Machine-learning estimates, not calculations

compound; symmetry; case; functional; remark; (1−/0) thermodynamic transition level below the conduction band edge [eV]
cubic yttrium oxide; Ia3̄; La_Y-Sr_Y pair; estimated HSE; shallow levels aren't counted; 4.99